| Compound | Functional | Result |
|---|---|---|
| film of tetragonal BaTiO3(100) on BeAl2O4(101) | ML-r2SCAN+rVV10 with HSE06 band edges | valence band offset ΔE_v (positive if lower in BeAl2O4) 0.79 eV |
| film of CaGa4O7(20-1) on Cd2GeAs4(001) | ML-r2SCAN+rVV10 with HSE06 band edges | valence band offset ΔE_v (positive if lower in Cd2GeAs4) -2.82 eV |
| film of CrI3(0001) on SnO2(110) | ML-r2SCAN+rVV10 with HSE06 band edges | valence band offset ΔE_v (positive if lower in SnO2) 2.63 eV |
| film of SrAl4O7(001) on CaTe(100) | ML-r2SCAN+rVV10 with HSE06 band edges | valence band offset ΔE_v (positive if lower in CaTe) -2.83 eV |